Estimates, from a fitted model

For each compound: ML-estimated formation enthalpy per atom [eV/atom]; ML-estimated atomic volume Ω [Å³]; ML-estimated total thermal conductivity [W/(m K)]; ML-estimated bulk modulus [GPa]; ML-estimated shear modulus G [gigapascals]
Na4Ge2O5 | -2.0 14.05 3.14 53 28.9
Sr2GeS3F2 (Pnma) | -2.4 20.6 1.53 48.2 26.3
TmLuO3 (thulium lutetium oxide) | -3.9 13.55 3.63 160 80
Ag2CS3 | -0.03 19.48 0.429 31.5 10.5
MgH12WO10 (#15) | -1.4 9.17 1.40 27.3 14.0
V7Ge (vanadium germanide) | -0.22 13.64 12.6 175 77
LiNb0.11V0.89O3 (lithium niobium vanadium oxide) | -2.5 11.93 2.48 45.1 28.3
Mn1.13Bi0.03Sb0.97 (manganese bismuth antimonide) | -0.22 21.2 6.6 36.9 30.3